Machine-learning estimates for real and hypothetical materials (not calculations):

tetragonal MnNi<sub>3</sub>Zr<sub>4</sub> (P4/mmm) | ML-r2SCAN | ratio of absorption cross-section to particle volume for a small sphere suspended in water at wavelengths of 400 to 700 nm: 16.6 μm²/μm³
orthorhombic GaIr<sub>3</sub> (Imm2) | ML-r2SCAN | ratio of absorption cross-section to particle volume for a small sphere suspended in water at wavelengths of 400 to 700 nm: 9.7 μm²/μm³
rhombohedral Co<sub>7</sub>In<sub>3</sub>Ni<sub>10</sub>Pt<sub>12</sub> (R-3m) | ML-r2SCAN | ratio of absorption cross-section to particle volume for a small sphere suspended in water at wavelengths of 400 to 700 nm: 14.5 μm²/μm³
tetragonal AlCuKPd (I-42m) | ML-r2SCAN | ratio of absorption cross-section to particle volume for a small sphere suspended in water at wavelengths of 400 to 700 nm: 36.4 μm²/μm³